Surrogate-model predictions

{"compound": "GaSb", "space_group": "F-43m", "system": "P migration by the vacancy mechanism, zinc-blende, on Ga's site, paired with a vacancy of Ga, charge 0", "method": "ML-estimated r²SCAN", "migration barrier [eV]": 1.89}
{"compound": "Al2O3", "space_group": "R-3c", "system": "P migration by the interstitial mechanism, corundum, charge +3", "method": "ML-estimated r²SCAN", "migration barrier [eV]": 2.81}